These calculated values have been blurred a little, so none is exact

{"formula": "quartz (SiO2)", "sg": "P3221", "case": "Ga_Si-S_O complex", "xc": "approximate HSE06", "binding energy of the pair in charge state -1 [eV]": 0.57}
{"formula": "wurtzite ZnO", "sg": "P63mc", "case": "vacancy of O next to a vacancy of Zn", "xc": "approximate HSE06", "binding energy (positive if they attract) (between neutral defects) [eV]": 4.19}
{"formula": "crystalline InGaZnO4, with Ga and Zn ordered in rows", "case": "Al on Ga's site next to a vacancy of In", "xc": "approximate HSE06", "remark": "the host may rearrange around Al_Ga–v_In(0); Al_Ga–v_In can rearrange into a lower defect; the host may rearrange around v_In(0)", "energy released by the reaction Al_Ga(0) + v_In(0) → Al_Ga–v_In(0) [eV]": 0.07}
{"formula": "h-BN", "sg": "P63/mmc", "case": "first-neighbour pair formed by Al on the B sublattice and the B_N substitutional defect", "xc": "approximate HSE06", "binding energy for E_F pinned at mid-gap [eV]": 0.28}
{"formula": "zircon-type HfSiO4", "case": "P substituting for Si", "xc": "approximate HSE06", "remark": "some electrons of P_Si(-3) may be the host's own; some electrons of P_Si(-5) may be the host's own; P_Si(-5) may not be converged", "(-3/-5) level measured from the valence band maximum [eV]": 6.86}
{"formula": "wurtzite BeO", "case": "B on Be's site next to F on O's site", "xc": "approximate HSE06", "remark": "B_Be–F_O can rearrange into a lower defect", "ε(-1/-2) referenced to the valence band edge [eV]": 7.66}
{"formula": "Si-I", "case": "complex of bismuth on the silicon site and a fluorine interstitial", "xc": "approximate HSE06", "(+2/0) level measured from the valence band maximum [eV]": 0}
{"formula": "GaN", "case": "As interstitial [-1], wurtzite", "xc": "approximate HSE06", "remark": "In r2SCAN a form with the displaced host atom further from the guest, or the host further rearranged, lies up to 0.3 eV below the lowest compact form", "migration barrier (within the (0 0 1) plane) [eV]": 2.31}
{"formula": "monoclinic ZrO2", "case": "In_int [+3]", "xc": "approximate HSE06", "energy barrier for diffusion (excluding formation) (within the (-1 0 2) plane) [eV]": 1.89}
{"formula": "Ge-I", "case": "vacancy of Ge next to a vacancy of Ge", "xc": "approximate HSE06", "ε(-2/-3) measured down from the conduction band edge [eV]": 0.78}
{"formula": "ferroelectric orthorhombic HfO2", "case": "La_Hf-Ta_Hf complex", "xc": "approximate HSE06", "complex binding energy, La_Hf(-1) + Ta_Hf(0) → La_Hf–Ta_Hf(-1) [eV]": 0.38}
{"formula": "beta-Ga2O3", "case": "Ti on the Ga sublattice in the first coordination shell of a single Zn atom replacing Ga", "xc": "approximate HSE06", "transition level for +2/+1 relative to the VBM [eV]": 0.06}